Estimates for ideal, clean interfaces

Formula  Method  Remark  Result
tetragonal CdZnTe2 (112) [zincblende (110)]/orthorhombic TlF3 (010) junction  ML-predicted r2SCAN+rVV10  -  ideal work of separation (W_sep) 0.7 J/m²
cubic Ge (110)/hexagonal CaIn2P2 (10-10) junction  ML-predicted r2SCAN+rVV10  -  ideal work of separation (W_sep) 0.9 J/m²
P4/nmm HfSiS(001) on P63/mmc CaIn2P2(0001)  ML-predicted r2SCAN+rVV10  this method failed a lab check: work of separation  ideal work of separation (W_sep) 0.9 J/m²
hexagonal WC (10-10)/rock-salt HoAs (100) junction  ML-predicted r2SCAN+rVV10  -  ideal work of separation (W_sep) 2.1 J/m²
P63/mmc Hf(0001) on F-43m ZnS(100)  ML-predicted r2SCAN+rVV10  this method failed a lab check: work of separation  ideal work of separation (W_sep) 2.7 J/m²
monoclinic LuNbO4 (110)/cubic SrO (100) junction  ML-predicted r2SCAN+rVV10  -  ideal work of separation (W_sep) 1 J/m²
tetragonal Nb5Te4 (110)/L12 Ni3Si (100) junction  ML-predicted r2SCAN+rVV10  -  ideal work of separation (W_sep) 2.5 J/m²
fcc Pt (111)/antiperovskite Ti3AlN (100) junction  ML-predicted r2SCAN+rVV10  -  ideal work of separation (W_sep) 5.1 J/m²
P6/mmm BaAg5(10-10) on Pa-3 CuS2(100)  ML-predicted r2SCAN+rVV10  -  ideal work of separation (W_sep) 1.8 J/m²
rhombohedral RbIO3 (11-20)/monoclinic Ga2Se3 (010) junction  ML-predicted r2SCAN+rVV10  -  ideal work of separation (W_sep) 0.6 J/m²
P63mc CuI(0001)B on R-3m Bi2Se3(0001)  ML-predicted r2SCAN+rVV10  -  ideal work of separation (W_sep) 0.2 J/m²
hexagonal WC (10-11)/tetragonal Ga2AsP (100) [zincblende (110)] junction  ML-predicted r2SCAN+rVV10  this method failed a lab check: work of separation  ideal work of separation (W_sep) 2.4 J/m²
CuAu(101) on TiSi-ended Ti5Si3(10−11) (Mn5Si3 structure)  ML-predicted r2SCAN+rVV10  this method has passed no lab check, and failed one on pairs that react  separation work 3.2 J/m²
hcp Lu (10-10)/TiSi2 (010) (Cmcm) junction  ML-predicted r2SCAN+rVV10  -  ideal work of separation (W_sep) 3.6 J/m²
cubic ScPt3 (100)/rock-salt ThP (100) junction  ML-predicted r2SCAN+rVV10  -  ideal work of separation (W_sep) 3.4 J/m²
hexagonal Hf5Al3N (0001)/fcc Rh (100) junction  ML-predicted r2SCAN+rVV10  -  ideal work of separation (W_sep) 5.5 J/m²
hcp Er (10-10)/hexagonal VP (10-10) junction  ML-predicted r2SCAN+rVV10  -  ideal work of separation (W_sep) 3.3 J/m²
fcc Pt (111)/tetragonal ZrO2 (001) junction  ML-predicted r2SCAN+rVV10  this method failed a lab check: work of separation  ideal work of separation (W_sep) 1.4 J/m²
fluorite-type NiSi2 (111)/rhombohedral Bi2Te2S (0001) junction  ML-predicted r2SCAN+rVV10  this method failed a lab check: work of separation  ideal work of separation (W_sep) 0.4 J/m²
tetragonal InBi (001)/orthorhombic Ca2Si (001) junction  ML-predicted r2SCAN+rVV10  this method failed a lab check: work of separation  ideal work of separation (W_sep) 0.9 J/m²
hexagonal MoTe2 (0001)/hexagonal GaN (0001)A junction  ML-predicted r2SCAN+rVV10  -  ideal work of separation (W_sep) 0.7 J/m²
C2 BaTi2O5(10-1) on F-43m SiGe(110)  ML-predicted r2SCAN+rVV10  -  ideal work of separation (W_sep) 1.4 J/m²
Pm-3m Sr3SnO(100) on I4/mmm Ba2ZrS4(001)  ML-predicted r2SCAN+rVV10  this method failed a lab check: work of separation  ideal work of separation (W_sep) 1.5 J/m²
antifluorite K2Te (111)/hexagonal WSe2 (0001) junction  ML-predicted r2SCAN+rVV10  -  ideal work of separation (W_sep) 0.3 J/m²
fcc Pt (100)/cubic Mo3Ga (100) junction  ML-predicted r2SCAN+rVV10  -  ideal work of separation (W_sep) 5.7 J/m²
Ta2Si (112) covered by CuPd (110)  ML-predicted r2SCAN+rVV10  this method has passed no lab check, and failed one on pairs that react  separation work 4 J/m²
Pm-3m LaCd(100) on C2 BaTi2O5(001)  ML-predicted r2SCAN+rVV10  this method failed a lab check: work of separation  ideal work of separation (W_sep) 1.4 J/m²
trigonal CaMg2As2 (10-11)/rhombohedral KErTe2 (10-11) junction  ML-predicted r2SCAN+rVV10  -  ideal work of separation (W_sep) 0.5 J/m²
cubic NiMnSb (111)/orthorhombic Mg2SiO4 (100) junction  ML-predicted r2SCAN+rVV10  this method failed a lab check: work of separation  ideal work of separation (W_sep) 1.3 J/m²
P4/mmm TiAlN2(001) [rock salt (100)] on P63/mmc V2GaC(0001)  ML-predicted r2SCAN+rVV10  -  ideal work of separation (W_sep) 3.4 J/m²
Tl(0001) on S-ended Ti2SC(0001) (211 MAX structure)  ML-predicted r2SCAN+rVV10  this method has passed no lab check, and failed one on pairs that react  separation work 1.1 J/m²
Cmc21 Si2N2O(100) on Cmc21 Zn2PN3(100)  ML-predicted r2SCAN+rVV10  -  ideal work of separation (W_sep) 1.2 J/m²